{"formula": "Nb3Zn2Ni5Sb6", "sg": "P1", "xc": "ML-r2SCAN meta-GGA", "phonon-limited resistivity at 300 K [μΩ cm]": 80}
{"formula": "Sn₂₁Ag₆CoCa₉", "sg": "No. 166", "xc": "ML-r2SCAN meta-GGA", "phonon-limited resistivity at 300 K [μΩ cm]": 64}
{"formula": "Ga₂₀Ti₁₀Dy₂Tb₃", "sg": "No. 187", "xc": "ML-r2SCAN meta-GGA", "phonon-limited resistivity at 300 K [μΩ cm]": 87}
{"formula": "Zr₇N₉", "sg": "No. 12", "xc": "ML-r2SCAN meta-GGA", "phonon-limited resistivity at 300 K [μΩ cm]": 105}
{"formula": "SnInYLa", "sg": "No. 88", "xc": "ML-r2SCAN meta-GGA", "phonon-limited resistivity at 300 K [μΩ cm]": 86}
{"formula": "CoZrSc₃", "sg": "No. 12", "xc": "ML-r2SCAN meta-GGA", "phonon-limited resistivity at 300 K [μΩ cm]": 107}
{"formula": "ZnIr₂Ni₈", "sg": "No. 12", "xc": "ML-r2SCAN meta-GGA", "phonon-limited resistivity at 300 K [μΩ cm]": 20}
{"formula": "MgAs₃B₂", "sg": "No. 181", "xc": "ML-r2SCAN meta-GGA", "phonon-limited resistivity at 300 K [μΩ cm]": 48}
{"formula": "KCu3AuS2", "sg": "P2/m", "xc": "ML-r2SCAN meta-GGA", "phonon-limited resistivity at 300 K [μΩ cm]": 43}
{"formula": "ScBiO₂", "sg": "No. 147", "xc": "ML-PBEsol+SOC", "phonon-limited resistivity at 300 K [μΩ cm]": 16}
{"formula": "AgIn₄MgY₈", "sg": "No. 83", "xc": "ML-r2SCAN meta-GGA", "phonon-limited resistivity at 300 K [μΩ cm]": 95}
{"formula": "CuIr₃", "sg": "No. 166", "xc": "ML-r2SCAN meta-GGA", "phonon-limited resistivity at 300 K [μΩ cm]": 7}